## SnGa₃Nb [C2/m, no. 12]
ML-r2SCAN results
states at Fermi level with spin-orbit coupling: 0.340 per eV per atom

## Ir₃VMg₂ [Cmmm, no. 65]
ML-r2SCAN results
longitudinal sound speed: 5.00 km/s

## Zr₅CN₄ [R3̄m, no. 166]
ML-r2SCAN results
highest plasma frequency: 7.43 eV

## In₃VYAs₃O₁₆ [Cmcm, no. 63], evaluated at temperature T = 300 K
ML-r2SCAN results
median speed (heat carriers): 3.32 km/s